# A fitted model's guesses (not calculations)

ZnS/HgMgS (Hg content 31.25%) heterojunction on Ge(110)
functional: ML-HSE06 with spin–orbit coupling
remark: this method failed a lab check
conduction band discontinuity ΔEc (positive if higher in Hg0.3125Mg0.6875S): -0.46 eV

YSc2O2F5 [P212121], at 300 K
functional: ML-r²SCAN+rVV10
isotope-pure lattice thermal conductivity (LTC): 2.57 W/m-K

Ba3(BO3)As [No. 194], Si(B) center
functional: ML-HSE06
remark: further charges may be stable
acceptor level (0/−) above Ev: 1.10 eV

AgGa15Bi8N8 [No. 5]
functional: ML-HSE06
estimated energy gap: 0.00 eV

FrZnInSbAs [Pnma], (210) surface
functional: ML-r²SCAN+rVV10
surface energy per unit area: 0.45 J/m²

CsRb3H2Au6O12 [No. 186]
functional: ML-r2SCAN
compression modulus: 32.8 GPa

LiPbPO4(010) slab [No. 33]
functional: ML-r2SCAN
ionization potential (IP): 6.56 eV

PbMnI4 [C2/m]
functional: ML-r²SCAN+U+rVV10
hole effective mass mp*: 1.00 mₑ

LaNi2Pt [No. 166]
functional: ML-r2SCAN
plasma frequency ωp: 2.96 eV

bilayer Nb2PdSe6
functional: ML-r²SCAN+rVV10
remark: this method failed a lab check
separation energy per unit area: 0.355 J/m²

CaGe4Te5(219) slab [No. 139], from the bulk band edges
functional: ML-r²SCAN+rVV10
ionization potential (IP): 4.20 eV

KSr4Al3(BO3)6(10-14) slab [No. 148]
functional: ML-r2SCAN
surface energy per unit area: 0.97 J/m²